Wherever a method is named below, the value is a machine-learned estimate of what it would give, not a calculation or measurement. Some random noise has been added.

Applied to the Au interstitial trapped by a vacancy with one N on neighbouring lattice sites in silicon (remark: all defects neutral), ML-estimated HSE06 gives the stepwise interstitial binding energy as 5.5 eV.
Applied to a single Ag interstitial bound to the Zn4V complex in Si (remark: all defects neutral), ML-estimated HSE06 gives the incremental interstitial binding energy as 2.9 eV.
We report the ML-estimated HSE06 pairwise binding energy for a defect pair in silicon with a single Na atom replacing Si next to an interstitial Co atom (remark: all defects neutral) as 2.5 eV.
Based on ML-estimated HSE06, the pair stabilization energy (energy saved by combining two neutral defects into a neutral complex) for Mo on the Si sublattice in the first coordination shell of the Co_Si substitutional defect in silicon is estimated at about 1.5 eV.
We consider substitutional vanadium on the Si site next to substitutional In in Si, for which the ML-estimated HSE06 neutral-state binding energy is 1.81 eV.
